{"compound": "monoclinic PbVF6", "space_group": "C2, no. 5", "method": "ML-r²SCAN+U+rVV10", "electron effective mass [m0]": 16.3}
{"compound": "orthorhombic C4H7FeO8", "space_group": "Ibam, no. 72", "method": "ML-r²SCAN+rVV10", "electron effective mass [m0]": 26.2}
{"compound": "orthorhombic In2GeTe", "space_group": "Pmc21, no. 26", "method": "ML-r²SCAN+rVV10, without spin-orbit coupling, over all directions", "electron effective mass [m0]": 0.056}
{"compound": "monoclinic K3SiAgPb2O8", "space_group": "C2/m, no. 12", "method": "ML-r2SCAN", "electron effective mass [m0]": 0.56}
{"compound": "monoclinic AgVO2F2", "space_group": "P21/m, no. 11", "method": "ML-r2SCAN", "electron effective mass [m0]": 3.3}
{"compound": "cubic BiIrS", "space_group": "P213, no. 198", "method": "ML-r²SCAN+rVV10", "electron effective mass [m0]": 0.84}
{"compound": "K4Li2CaBr8", "space_group": "P-1", "method": "ML-r2SCAN", "electron effective mass [m0]": 0.41}
{"compound": "monoclinic Rb2Al4SnTe8", "space_group": "C2, no. 5", "method": "ML-r2SCAN", "electron effective mass [m0]": 0.76}
{"compound": "Fe2Si4Ni2HO13", "space_group": "P21212", "method": "ML-r²SCAN+U", "electron effective mass [m0]": 30}
{"compound": "C3H10TlF4P", "space_group": "P21/m", "method": "ML-r²SCAN+rVV10", "electron effective mass [m0]": 1.09}
{"compound": "monoclinic Pr3NbO7", "space_group": "C2, no. 5", "method": "ML-r2SCAN", "electron effective mass [m0]": 3.1}
{"compound": "monoclinic Bi2O(PO4)", "space_group": "C2/c, no. 15", "method": "ML-r2SCAN", "electron effective mass [m0]": 0.92}